A fitted model's guesses for materials that may not exist (not calculations).

When Na3LiP2O7 in C2221 is calculated with ML-DFT-HSE06, the reflectance below the gap is 0.0410. We ran ML-DFT-r2SCAN on Al6Sr4O12Te in P1 and found that its reflectance below the gap is 0.073. We ran ML-DFT-r2SCAN on Zn4Sc7LiS15 in P-1 and found that its reflectance below the gap is 0.193. When K2AgAs in Cmcm is calculated with ML-r²SCAN and r²SCAN+rVV10, the reflectance below the gap is 0.182. We ran ML-DFT-HSE06 on Ca3CuIrO6 in C2/c and found that its reflectance below the gap is 0.132. We ran ML-DFT-r2SCAN on CoMg2BiO6 in R3 and found that its reflectance below the gap is 0.174. We ran ML-DFT-r2SCAN on MgSnN2 in I-42d and found that its reflectance below the gap is 0.164. We ran ML-DFT-HSE06 on Na2TiO3 in C2/c and found that its reflectance below the gap is 0.074. We ran ML-DFT-HSE06 on Li10B14O25Cl2 in F23 and found that its reflectance below the gap is 0.0577. We ran ML-DFT-r2SCAN on K5(PO4)Te in P4/nmm and found that its reflectance below the gap is 0.0646. When RbHoTe2 in R-3m is calculated with ML-DFT-HSE06, the reflectance below the gap is 0.166. We ran ML-DFT-HSE06 on SnAg3F7 in Cm and found that its reflectance below the gap is 0.0572. We ran ML-DFT-r2SCAN on AlNbO4 in P2/c and found that its reflectance below the gap is 0.134. When RhSbS4 in C2/m is calculated with ML-r²SCAN and r²SCAN+rVV10, the reflectance below the gap is 0.269. We ran ML-r²SCAN and r²SCAN+rVV10 on C2H6KN4O4As in Fdd2 and found that its reflectance below the gap is 0.0552. When RhYBa3O6 in R-3c is calculated with ML-DFT-HSE06, the reflectance below the gap is 0.123. When Zn2In6CuO12 in R-3 is calculated with ML-PBEsol+U, the reflectance below the gap is 0.142. We ran ML-DFT-r2SCAN on MgZnSn2As4 in I-4 and found that its reflectance below the gap is 0.302. We ran ML-DFT-r2SCAN on Sr2SeO4F2 in C2/c and found that its reflectance below the gap is 0.0556. We ran ML-DFT-r2SCAN on Bi2B8O15 in P-1 and found that its reflectance below the gap is 0.071. When Pd2ZrTeO6 in R-3 is calculated with ML-DFT-r2SCAN, the reflectance below the gap is 0.205. We ran ML-DFT-HSE06 on xenotime HoPO4 and found that its reflectance below the gap is 0.072. When AuTlPbGeS4 in C2 is calculated with ML-r²SCAN and r²SCAN+rVV10, the reflectance below the gap is 0.221. We ran ML-r²SCAN and HSE06 on CrKP2O5S2 in C2 and found that its reflectance below the gap is 0.074.